Surrogate-model predictions

Formula	Space group	System	Theory	Result
LaAlO3	R-3c	Au(i) [+3], rhombohedral	ML-r2SCAN	long-range migration barrier 2.2 eV
ZrO2	P42/nmc	Ni atom at an interstitial site carrying total charge +2, tetragonal	surrogate r2SCAN	hopping barrier for long-range diffusion 2.3 eV
SnO	P4/nmm	Br migration by the vacancy mechanism, tetragonal, on O's site, paired with a vacancy of O, charge +1	surrogate HSE06	migration barrier 2.13 eV
polar orthorhombic HfO2	-	Se interstitial in the -2 charge state	ML-r2SCAN	hopping barrier for long-range diffusion 1.18 eV